Calculated results with some random noise added

| Compound | Case | Method | E$_b$ ($\mathrm{Be_{B}}^{-1}$ + $\mathrm{C_{N}}^{-1}$ ⇌ ($\mathrm{Be_{B}}$-$\mathrm{C_{N}}$)$^{-2}$, positive = bound) [eV] |
|---|---|---|---|
| cubic boron nitride | Be-C pair ($\mathrm{Be_{B}}$–$\mathrm{C_{N}}$) | approximate DFT-HSE06 | -1.4 |